Predictions of a model fitted to DFT for materials that may not exist (not calculations):

ML-r2SCAN meta-GGA gives Cs₂Mg₂Be₃F₁₂ (P2₁3, cubic) a strongest infrared line of 860 cm-1.
ML-r2SCAN+rVV10 and r2SCAN predicts that BiBO₃ (Cc, monoclinic) has a strongest infrared line of 1360 cm-1.